## LiSr2AuN4 (lithium strontium gold nitride) (No. 11)
ML-r²SCAN results
hole eff. mass: 1.00 m0

## Ca7CuSi15Ir14Pt (No. 31)
ML-r²SCAN results
predicted VBM–CBM gap: 0.00 eV

## GePdSn (No. 62), (100) face
ML-r²SCAN results
work function φ: 4.50 eV

## C5H11NO2S (No. 146)
ML-r2SCAN, averaged at 300 K, over all directions results
avg. m_h*: 9.6 m0

## TlPbInBr6 (thallium lead indium bromide) (No. 163)
ML-r2SCAN+rVV10 results
modulus of elasticity in shear: 6.1 GPa

## Na2ZnSnSe4 (I-42m), Na vacancy, in the growth that favours it most
ML-r2SCAN with HSE06 band edges results
remark: further charges may be stable
formation energy for E_F in the middle of the band gap: 0.32 eV

## Ga0.125In0.875As/AlSb0.5P0.5 interface grown on Ge(110)
ML-HSE06 with spin–orbit coupling results
remark: this method failed a lab check
conduction band offset ΔE_c (positive if lower in the first layer): 0.42 eV

## monolayer PbI2 on PtTe2
ML-r2SCAN+rVV10 with HSE06 band edges results
remark: this method failed a lab check
Φ_Bn: 0.13 eV

## Ba2Zn2O2SeS (No. 156), lanthanum substituting for barium
ML-HSE results
remark: further charges may be stable
E(+/0) - E_VBM: 3.06 eV

## NiPt3Si (nickel platinum silicide) (No. 99)
ML-r²SCAN results
room-temperature resistivity: 6.6 micro-ohm cm

## amorphous B59Ti34Al7
ML-r²SCAN results
remark: a learned potential made the glass
formation energy per atom: -0.51 eV atom⁻¹

## hexagonal CdS (11-20)/hexagonal ZnO (10-10) heterointerface
ML-r2SCAN+rVV10 with HSE06 band edges results
valence band offset ΔE_v (positive if lower in the substrate): 0.52 eV

## amorphous Ti51Ta34C15 oxide
ML-r2SCAN+rVV10 results
remark: a learned potential made the glass
formation energy per atom: -3.03 eV atom⁻¹

## cubic TiN (100)/tetragonal Pb2ZrTiO6 (100) [perovskite (110)]
ML-r2SCAN+rVV10 with HSE06 band edges results
remark: this method failed a lab check
Φ_Bn: 0.60 eV

## yttrium niobate (No. 88), yttrium self-interstitial
ML-r2SCAN with HSE06 band edges results
remark: further charges may be stable
E(0/-) - E_VBM: 4.73 eV

## Na3NO4 (Pbca), (011) surface
ML-r²SCAN results
ionization potential: 4.39 eV